Surrogate-model predictions for possibly hypothetical materials (not simulated directly)

When SrMgSb2 (P6322) is calculated with ML-r2SCAN+rVV10, the E_form is -0.8 eV/atom.